Surrogate-model predictions

formula & theory & remark & W$_{sep}$ [J m⁻²] \\
\hline
cubic PbSe(110) covered by orthorhombic IrSi(101) & surrogate r2SCAN+rVV10 & this method failed a lab check: work of separation & 1.1 \\
cubic SrO(100) covered by tetragonal Nb$_5$Te$_4$(100) & surrogate r2SCAN+rVV10 & this method failed a lab check: work of separation & 0.3 \\
tetragonal SrHCl(001) covered by orthorhombic PbBr$_2$(001) & surrogate r2SCAN+rVV10 & - & 0.3 \\
hexagonal La(0001) covered by tetragonal Pt$_3$Ge(211) & surrogate r2SCAN+rVV10 & - & 4 \\
orthorhombic RbO(001) covered by face-centered cubic Ag(111) & surrogate r2SCAN+rVV10 & this method failed a lab check: work of separation & 0.4 \\
orthorhombic Au$_2$O$_3$(100) covered by hexagonal NbN(10$\bar{1}$0) & surrogate r2SCAN+rVV10 & this method failed a lab check: work of separation & 2.4 \\
α-Pt$_2$Si(112) covered by tetragonal Zr$_3$Te(110) & surrogate r2SCAN+rVV10 & - & 4.5 \\
orthorhombic Ca$_2$Si(100) covered by orthorhombic CaTi$_2$O$_4$(001) & surrogate r2SCAN+rVV10 & this method failed a lab check: work of separation & 1.3 \\
half-Heusler HoAuSn(110) covered by tetragonal AlInP$_2$(112) [zincblende (110)] & surrogate r2SCAN+rVV10 & - & 1.5 \\
trigonal Ti$_2$O(0001) covered by antiperovskite Ti$_3$InN(100) & surrogate r2SCAN+rVV10 & - & 4.1 \\
tetragonal Ba$_3$TiS$_5$(001) covered by B2 TiTc(100) & surrogate r2SCAN+rVV10 & this method failed a lab check: work of separation & 1.4 \\
R-3c Cr2O3(01-12) on Cm AlGa3N4(010) [wurtzite (11-20)] & surrogate r2SCAN+rVV10 & - & 3.2 \\
rhombohedral NiS(11$\bar{2}$0) covered by rhombohedral HgIn(10$\bar{1}$4) & surrogate r2SCAN+rVV10 & - & 1.3 \\
InSe(0001) (P$\bar{6}$m2) covered by bcc Mo(110) & surrogate r2SCAN+rVV10 & this method failed a lab check: work of separation & 1.7 \\
rhombohedral AgScO$_2$(0001) covered by α-CdP$_2$(100) & surrogate r2SCAN+rVV10 & - & 1.7 \\
Fm-3m Cu(100) on F-43m BN(100) & surrogate r2SCAN+rVV10 & this method failed a lab check: work of separation & 2.4 \\